Estimated by a model fitted to DFT

{"formula": "HfZrO4", "sg": "Pc", "case": "complex of Li in place of one Hf atom and P on the Hf site, an ordered alloy", "xc": "estimated HSE06", "remark": "shallow levels aren't counted", "E_C − ε(-2/-4) [eV]": 0.86}
{"formula": "zircon (ZrSiO4)", "case": "1NN complex of an interstitial C atom with the Sr-on-Si substitution", "xc": "ML-predicted HSE06", "remark": "shallow levels aren't counted", "E_C − ε(+3/+2) [eV]": 5.47}
{"formula": "hexagonal La2O3", "case": "C on La's site next to interstitial F", "xc": "ML-HSE06", "remark": "shallow levels aren't counted", "-2/-4 transition level relative to the CBM (downward) [eV]": 1.12}
{"formula": "alpha-Al2O3", "case": "Be_Al-Ti_Al complex", "xc": "estimated HSE06", "remark": "shallow levels aren't counted", "E_C − ε(0/-1) [eV]": 3.48}
{"formula": "wurtzite AlN", "case": "I at a site normally held by N and an empty N lattice site side by side", "xc": "ML-HSE06", "remark": "shallow levels aren't counted", "distance of the +2/+1 level below the conduction band [eV]": 2.13}